Predictions of a model fitted to DFT for real and hypothetical materials.

Task: estimate the ML-r2SCAN+rVV10 result for Mg2GaSbN4 (P-3m1).
Answer: G 106 GPa